Estimates from a network trained on simulations for materials that may not exist (not calculations).

## VPt3/AlN (10-10) contact
ML-r²SCAN results
interface energy: 2.10 J/m²

## VPd2/Cd2SeTe (001) contact
ML-r²SCAN results
interface energy: 0.60 J/m²

## WRh3 on InGaP2(110)
ML-r²SCAN results
interface energy: 0.29 J/m²

## Sc2Pt/Ge (001) contact
ML-r²SCAN results
interface energy: -0.26 J/m²